## Li2Zn7 (P-3m1, no. 164)
ML-PBEsol + SOC results
electron-phonon resistivity at 300 K: 8.6 micro-ohm cm

## La3PdAu2 (Cmmm)
ML-r2SCAN results
electron-phonon resistivity at 300 K: 41.0 micro-ohm cm

## Sr5Al6 (C2/m, no. 12)
ML-r2SCAN results
electron-phonon resistivity at 300 K: 89 micro-ohm cm

## SrPtCu (Imma, no. 74)
ML-r2SCAN results
electron-phonon resistivity at 300 K: 17.6 micro-ohm cm

## LaZnO (R-3m, no. 166)
ML-r2SCAN results
electron-phonon resistivity at 300 K: 81 micro-ohm cm

## BaIn (I4/mmm, no. 139)
ML-r2SCAN results
electron-phonon resistivity at 300 K: 61 micro-ohm cm

## Y3Si6Ag2Pd7 (R-3m, no. 166)
ML-PBEsol + SOC results
electron-phonon resistivity at 300 K: 28.5 micro-ohm cm

## La2Rh3 (Cmce)
ML-PBEsol results
electron-phonon resistivity at 300 K: 85 micro-ohm cm